These calculated values have been blurred a little, so none is exact

crystal	symmetry	case	theory	remark	result
TiO2	I41/amd	H migration by the interstitial mechanism, anatase, charge +1	approximate r²SCAN	-	migration energy barrier Em parallel to the (0 0 1) plane 0.5 eV
h-BN	-	Al–C complex (Al_B–C_N)	approximate HSE	-	pairing energy for (Al_B–C_N)′ from Al_B× + C_N′ (positive means attraction) -0.54 eV
monoclinic ZrO₂	P2₁/c, monoclinic	Y-on-Zr substitution	approximate HSE	-	trap level Et − Ev (1-/0) 0.53 eV
β-Ga2O3	C2/m	Al on Ga's site next to S on O's site	approximate HSE	Al_Ga–S_O(+6) can rearrange into a lower defect; Al_Ga–S_O(+6) may not be converged; the host may rearrange around Al_Ga–S_O(+4); the host may rearrange around Al_Ga–S_O(+6)	trap level Et − Ev (4+/6+) 0.59 eV
InGaZnO₄	P2/m, monoclinic	Al–N complex (Al_Zn–N_O), ordered alloy	approximate HSE	-	pairing energy for (Al_Zn–N_O)× from Al_Zn• + N_O′ (positive means attraction) 0.79 eV
AlN	-	Zr–N complex (Zr_Al–Nᵢ)	approximate HSE	-	trap level Et − Ev (1+/2+) 0.78 eV
4H-SiC	P63mc	As on Si's site next to B on C's site	approximate HSE	-	trap level Et − Ev (0/1+) -0.01 eV
diamond cubic Si	Fd-3m	interstitial C next to interstitial N	approximate HSE	-	pairing energy for EF at the VBM (positive means attraction) 2.2 eV
ferroelectric orthorhombic HfO₂	-	Y–vacancy complex (Y_Hf–V_O)	approximate HSE	-	pairing energy for (Y_Hf–V_O)× from Y_Hf′ + V_O• (positive means attraction) 0.69 eV
α-Al₂O₃	-	interstitial O	approximate HSE	-	trap level Et − Ev (2-/0) 4.6 eV
Y₃Al₅O₁₂	Ia3̄d, cubic	migration of the S_O–V_O pair, garnet, 2+ charge state	approximate r²SCAN	-	energy barrier for three-dimensional migration 2.43 eV
α-quartz SiO2	P3221	Zr on Si's site next to a vacancy of Si	approximate HSE	Zr_Si–v_Si(-2) can rearrange into a lower defect; Zr_Si–v_Si(-2) may not be converged; Zr_Si–v_Si can rearrange into a lower defect	trap level Et − Ev (2-/1-) 6 eV
c-In₂O₃	-	Mg–N complex (Mg_In–N_O)	approximate HSE	-	pairing energy for neutral defects (positive means attraction) 1.17 eV
GaP	-	O-on-P substitution	approximate HSE	-	trap level Et − Ev (1-/0) 1.29 eV
ordered Hf₀.₅Zr₀.₅O₂	Pc, monoclinic	La–W complex (La_Zr–W_Hf), ordered alloy	approximate HSE	some electrons of La_Zr–W_Hf(-5) may be the host's own; La_Zr–W_Hf(-5) may not be converged; La_Zr–W_Hf(-7) may not be converged; some electrons of La_Zr–W_Hf(-7) may be the host's own; the host may rearrange around La_Zr–W_Hf(-7)	trap depth Ec − Et (7-/5-) 0.04 eV
C	Fd-3m	F migration by the interstitial mechanism, diamond-cubic, charge +1	approximate r²SCAN	The program warned of excitonic_instability at the lowest form or on the highest hop, so an electronic state may not be the lowest; At the highest saddle the closed shell isn't the lowest electronic state; If the spin changes on the way, to 2 unpaired electrons, the barrier in HSE06 could be as low as 4.49 eV	energy barrier for three-dimensional migration 4.32 eV